Values estimated by a neural network (not first-principles results)

formula  space group  theory  m*_DOS,h [m0]
Na2 Nb2 O7 Sr1  I4/mmm  ML-r2SCAN+rVV10  5.7
Na3GaP2  Ibam  ML-r2SCAN  2.16
Ag1 As1 Se1  P2₁  ML-r2SCAN  0.90
K3 O9 U1 Zr2  P3̄m1  ML-r2SCAN+U  7.8